1. amorphous Sr0.48Si0.24Mg0.15Sc0.13O1.305: ML-r²SCAN (remark: a learned potential made the glass) formation energy -3.19 eV/atom
2. amorphous Ga13S11Te76: ML-r2SCAN+D3 (remark: a learned potential made the glass) formation energy -0.07 eV/atom
3. amorphous As34Ga6Se12Te48: ML-r2SCAN+D3 (remark: a learned potential made the glass) formation energy 0.03 eV/atom
4. amorphous Si89Ti11 oxide: ML-r²SCAN (remark: a learned potential made the glass) formation energy -2.94 eV/atom
5. amorphous Ge21S32Sb23Se24: ML-r2SCAN+D3 (remark: a learned potential made the glass) formation energy -0.17 eV/atom
6. amorphous Si68La32 oxide: ML-r²SCAN (remark: a learned potential made the glass) formation energy -3.19 eV/atom
7. amorphous Si53Sc33Y14 oxynitride with 11% N: ML-r²SCAN (remark: a learned potential made the glass) formation energy -3.07 eV/atom
8. amorphous Si52La37Y11 oxide: ML-r²SCAN (remark: a learned potential made the glass) formation energy -3.35 eV/atom
9. amorphous Ga5Ge10S53Se6Si26: ML-r2SCAN+D3 (remark: a learned potential made the glass) formation energy -0.47 eV/atom
10. amorphous Ge18S13Si69: ML-r2SCAN+D3 (remark: a learned potential made the glass) formation energy -0.31 eV/atom
11. amorphous Ge0.85Ta0.15O2.075: ML-r²SCAN (remark: a learned potential made the glass) formation energy -2.25 eV/atom
12. amorphous As7Ge16S77: ML-r2SCAN+D3 (remark: a learned potential made the glass) formation energy -0.12 eV/atom